{"compound": "monoclinic Bi2O10Se3", "space_group": "C2/c", "system": "Cl_O center", "method": "ML-DD-RSH-CAM", "remark": "further charges may be stable", "(+/0) charge transition level above the VBM [eV]": 3.26}
{"compound": "tetragonal ordered ZnTe0.5Se0.5", "space_group": "I-42d", "system": "Rh_Zn center", "method": "ML-hybrid DFT (HSE06)", "remark": "further charges may be stable", "(+/0) charge transition level above the VBM [eV]": 0.29}
{"compound": "cubic AuCa4In", "space_group": "F-43m", "system": "V_In^{0} center, In-rich chemical potentials", "method": "ML-DFT (r2SCAN)", "E_f [eV]": 1.65}
{"compound": "Rh(111) bonded to SrF2(111) (fluorite type)", "method": "ML-r2SCAN+rVV10 with HSE06 band edges", "Φ_Bn [eV]": 3.92}
{"compound": "TmScS3", "space_group": "R3c", "system": "(11-23) surface", "method": "ML-r2SCAN+rVV10", "remark": "4f levels left out", "VBM depth below vacuum [eV]": 6.17}
{"compound": "monoclinic FePa2Te6", "space_group": "P21/c", "method": "ML-DFT (r2SCAN)", "electron band mass [m0]": 6.4}
{"compound": "triclinic F3Fe4O5", "space_group": "P1", "method": "ML-HSE06, on the structure from r2SCAN+U", "clamped-ion dielectric permittivity ε(∞)": 6.14}
{"compound": "cubic iridium", "space_group": "Fm-3m", "system": "dilute-limit Co incorporation", "method": "ML-DFT (r2SCAN)", "solution energy relative to the elemental solute [eV]": 0.12}
{"compound": "cubic RhSnTa6", "space_group": "Pm-3", "method": "ML-DFT (r2SCAN)", "estimated energy band gap [eV]": 0.00}
{"compound": "cubic CaIr2O4(311) surface", "space_group": "Fd-3m", "method": "ML-DFT (r2SCAN)", "surface energy γ [J m⁻²]": 1.38}
{"compound": "a-Fe0.66Y0.13Si0.21", "method": "ML-DFT (r2SCAN)", "remark": "a learned potential made the glass; the modulus is about 15% above a fully relaxed glass's", "Young's modulus of elasticity [GPa]": 118}
{"compound": "triclinic copper arsenate", "space_group": "P-1", "method": "ML-hybrid DFT (HSE06)", "estimated energy band gap [eV]": 3.80}